ML estimates for real and hypothetical materials.

Sc3SiS2 in Immm by ML-r2SCAN+rVV10 -> C66 52 GPa
BaAl4Ge2 in Cmmm by ML-r²SCAN -> C66 31 GPa
IrGa2Al in Cmcm by ML-r²SCAN -> C66 44 GPa
synchysite-(Ce) (CaCe(CO3)2F) by ML-r2SCAN+U -> C66 38 GPa
PdIn4 in P4/mmm by ML-r²SCAN -> C66 16 GPa
CrNi2Ir in Pmmn by ML-r²SCAN -> C66 82 GPa
La4CS3 in I4/mmm by ML-r²SCAN -> C66 44 GPa
TmBi2Se4I in P4/mmm by ML-r²SCAN -> C66 38 GPa
Li2Pd6B in P4/mmm by ML-r²SCAN -> C66 47 GPa
BaYMnO4 in I4mm by ML-r2SCAN+U -> C66 68 GPa
ThAsSe in P4/nmm by ML-r2SCAN+rVV10 -> C66 55 GPa
LaCu4Au2 in I4/mmm by ML-r²SCAN -> C66 35 GPa
BaBi4Te6Cl2 in I4/mmm by ML-r2SCAN+rVV10 -> C66 35 GPa
Mo2Pd5V in Amm2 by ML-r²SCAN -> C66 74 GPa
CaAu3As in P4/nmm by ML-r²SCAN -> C66 19 GPa
C11H14In2I3NS2 in P-1 by ML-r2SCAN+rVV10 -> C66 5 GPa
Al12FeNi15Sn2 in P21/c by ML-r²SCAN -> C66 92 GPa
Mg8Sn5Sb in I-4 by ML-r²SCAN -> C66 17 GPa
CrZr2Pt in P4/mmm by ML-r²SCAN -> C66 57 GPa
PtMnGeO6 in P42nm by ML-r²SCAN -> C66 232 GPa
Pr5Si5Pd6Rh4 in Pnma by ML-r²SCAN -> C66 55 GPa
cadmium selenate (CdSeO4) in Pnma by ML-r²SCAN -> C66 22 GPa
SrCaZr2Si2Ge2Ru4 in P1 by ML-r²SCAN -> C66 86 GPa
Zr2Pd3AgGa4 in P-4m2 by ML-r²SCAN -> C66 45 GPa
LaPtInGa2 in P4/nmm by ML-r²SCAN -> C66 30 GPa
AlTi3 in Pmm2 by ML-r²SCAN -> C66 75 GPa
Hf3VN4 in Cmmm by ML-r²SCAN -> C66 153 GPa
FrTiCl3 in C2/m by ML-r2SCAN+U+rVV10 -> C66 9 GPa
P6Bi3O2 in I4/mmm by ML-r2SCAN+rVV10 -> C66 58 GPa
MnNi2Cu2 in C2/m by ML-r²SCAN -> C66 108 GPa
Sr10Zn3In2Ge7 in Pm by ML-r²SCAN -> C66 31 GPa
La2Cu3InB4 in P-4m2 by ML-r²SCAN -> C66 67 GPa